Estimates, from a fitted model

Columns: ML-estimated highest phonon frequency [cm⁻¹]; ML-estimated volume per atom [Å^3]
CrS2: 424 16.58
RbNi13 (#226): 305 12.39
NaTeH4NO5: 2642 11.12
Na2Eu2Ti3O10 (#139): 776 12.02
InP0.7Sb0.3: 312 27.7
PrMg2Os2: 341 20.1
Ba0.98Sr0.02Ge5: 217 23.4
Ba0.8Sr0.2Ti0.86Zr0.14O3: 748 12.96